{"compound": "(1 1 0)-oriented Li2BeCTe4 surface", "space_group": "Pc", "method": "ML-r2SCAN+rVV10", "surface energy γ [J/m^2]": 0.33}
{"compound": "(1 1 1)-oriented CaY3Te4 surface", "space_group": "Pm-3m", "method": "ML-r2SCAN+rVV10", "surface energy γ [J/m^2]": 0.79}
{"compound": "Zr", "space_group": "Ibam", "system": "(010) surface", "method": "ML-DFT-r2SCAN", "surface energy γ [J/m^2]": 1.72}
{"compound": "UFeV5", "space_group": "P4/mmm", "system": "(100) surface", "method": "ML-DFT-r2SCAN", "surface energy γ [J/m^2]": 2.24}
{"compound": "(1 0 0)-oriented K2Nb3SbO11 surface", "space_group": "P1", "method": "ML-r2SCAN+U", "surface energy γ [J/m^2]": 0.87}
{"compound": "(20-21)-oriented Co3Ni4Si3 surface", "space_group": "P63mc", "method": "ML-DFT-r2SCAN", "surface energy γ [J/m^2]": 2.14}
{"compound": "(12-32)-oriented Ga2ZnIn3 surface", "space_group": "R-3m", "method": "ML-DFT-r2SCAN", "surface energy γ [J/m^2]": 0.40}
{"compound": "SrLaTa4N8", "space_group": "Amm2", "system": "(011) surface", "method": "ML-DFT-r2SCAN", "surface energy γ [J/m^2]": 1.43}
{"compound": "SrNb2O6", "space_group": "Pbcn", "system": "(310) surface", "method": "ML-DFT-r2SCAN", "surface energy γ [J/m^2]": 0.87}
{"compound": "(1 0 -1)-oriented RbHSe2O7 surface", "space_group": "P21/c", "method": "ML-DFT-r2SCAN", "surface energy γ [J/m^2]": 0.16}
{"compound": "(1 0 0)-oriented BaLa3Cu2N4 surface", "space_group": "Amm2", "method": "ML-DFT-r2SCAN", "surface energy γ [J/m^2]": 0.64}
{"compound": "(1 2 1)-oriented La2Y2GaRu3 surface", "space_group": "Imma", "method": "ML-DFT-r2SCAN", "surface energy γ [J/m^2]": 1.07}
{"compound": "(10-14)-oriented Ru2WMnO8 surface", "space_group": "R-3m", "method": "ML-DFT-r2SCAN", "surface energy γ [J/m^2]": 1.00}
{"compound": "CrGeTe2", "space_group": "P-1", "system": "(011) surface", "method": "ML-r2SCAN+rVV10", "surface energy γ [J/m^2]": 0.39}
{"compound": "(1 0 0)-oriented ZrCu4In surface", "space_group": "F-43m", "method": "ML-DFT-r2SCAN", "surface energy γ [J/m^2]": 1.55}
{"compound": "(1 1 0)-oriented Mn4Sc6O13 surface", "space_group": "Pnnm", "method": "ML-r2SCAN+U", "surface energy γ [J/m^2]": 1.26}